Estimates, from a fitted model

# ML-estimated dielectric constant ε_∞
HgCr1.8In0.2S4 | 8.3
LiNiF3 (Pm-3m) | 2.17
Ba13Sr2Ag6Sn3Te24 | 7.3
La2CuTiO6 | 5.4
CsTc3Cl13 | 3.95
ordered ZnSe0.25S0.75 | 5.4
BaCu2SnO4 | 4.27
Y2Cd3N4 | 7.4